Rough figures, taken from calculations and perturbed at random.

The E<sub>seg</sub> (relative to bulk Si<sub>0.25</sub>Ge<sub>0.75</sub>) that approximate DFT (r2SCAN) assigns to C substituting for Ge or Si at the interface of Ge grown on Si<sub>0.25</sub>Ge<sub>0.75</sub>(001) (0.79×10¹⁴ per cm²) (remark: the alloy is an ordered stand-in) is about -0.1 eV.
For Fdd2 Sr3P4(110) on F-43m AlAs(110), the interfacial work of separation at the approximate r2SCAN+rVV10 level of theory is about 0.8 J m-2.
Question: For Sn in place of Al or Ga at the interface of Al0.5Ga0.5As on GaAs(001) (1.56×10¹⁴ per cm²), what is the energy change on moving the impurity from the interior of GaAs to the interior of Al<sub>0.5</sub>Ga<sub>0.5</sub>As in approximate hybrid DFT (HSE06)? Answer: -0.03 eV.
The approximate hybrid DFT (HSE06) value of the E<sub>b</sub> ((C<sub>Ga</sub>-Ge<sub>Ga</sub>)[2+] formed from C<sub>Ga</sub>[+] + Ge<sub>Ga</sub>[+], isolated defects minus complex) for C on Ga's site next to Ge on Ga's site in wurtzite GaN (P63mc) is 0.27 eV.
For the Be–Be complex (BeGa–BeGa) in beta-Ga<sub>2</sub>O<sub>3</sub>, we find the approximate hybrid DFT (HSE06) E<sub>b</sub> (neutral defects, isolated defects minus complex) to be 0.48 eV.
According to approximate hybrid DFT (HSE06), the trap level E<sub>t</sub> − E<sub>v</sub> (+/-) for Cl on S's site next to a vacancy of Zn in zinc-blende ZnS (F-43m) (remark: the host may rearrange around Cl_S–v_Zn(+1)) equals about 0.47 eV.
According to approximate DFT (r2SCAN), the lowest total energy found for defects 3.22 Å apart minus that of the nearest pair in the +3 charge state for the Si–vacancy complex (SiAl–VO) in alpha-Al<sub>2</sub>O<sub>3</sub> (remark: Si_Al–v_O can rearrange into a lower defect) equals about -0.11 eV.
The approximate hybrid DFT (HSE06) data give the E<sub>b</sub> ((B<sub>Ge</sub>-Sn<sub>Ge</sub>)[-] formed from B<sub>Ge</sub>[-] + Sn<sub>Ge</sub>[0], isolated defects minus complex) for the B–Sn complex (BGe–SnGe) in diamond-cubic Ge (Fd-3m, #227) as -0.4 eV.
We report the approximate HSE06 + spin-orbit coupling VBO (GaAs − Al<sub>0.6875</sub>Ga<sub>0.3125</sub>As<sub>0.9375</sub>P<sub>0.0625</sub>) for the GaAs/Al<sub>0.6875</sub>Ga<sub>0.3125</sub>As<sub>0.9375</sub>P<sub>0.0625</sub> interface, pseudomorphic on GaAs(001) as 0.48 eV.
The partitioning energy (bulk GaP minus bulk Si) obtained with approximate hybrid DFT (HSE06) for the GaP/Si(001) heterojunction with H incorporated interstitially at the interface (1.69×10¹⁴ per cm²) is 0.26 eV.
Approximate PBE0 trap level E<sub>t</sub> − E<sub>v</sub> (-/2-) for the Ca–F complex (CaHf–FO) in m-HfO<sub>2</sub> (remark: at or just beyond a band edge in HSE06): about 6.35 eV.
